Surrogate-model predictions

## monoclinic zirconia in P2_1/c, substitutional Fe impurity at the Zr site next to a substitutional Sc impurity at the Zr site (Fe_Zr–Sc_Zr)
ML-HSE results
E_bind for Fermi level at the host's own trapped hole's level (isolated defects minus complex): 0.24 eV

## wurtzite GaN in P63mc, vacancy of N next to interstitial Cl
ML-estimated HSE results
E_bind for V_N^{+} + Cl_i^{+} → (V_N–Cl_i)^{2+} (isolated defects minus complex): 1.02 eV

## monoclinic hafnium oxide, substitutional Na impurity at the Hf site next to a F interstitial defect (Na_Hf–F_i)
ML-predicted HSE results
E_bind for Na_Hf^{-} + F_i^{-} → (Na_Hf–F_i)^{2-} (isolated defects minus complex): 1.63 eV

## 4H-silicon carbide, substitutional Be impurity at the Si site next to a N interstitial defect (Be_Si–N_i)
estimated HSE results
E_bind for Be_Si^{0} + N_i^{+} → (Be_Si–N_i)^{+} (isolated defects minus complex): 3.28 eV